Estimates for ideal, clean interfaces

| compound | theory | work of separation [J/m²] |
|---|---|---|
| monoclinic MgWO4(110) with a cubic Tl2PtCl6(100) overlayer | ML-estimated r2SCAN+rVV10 | 0.2 |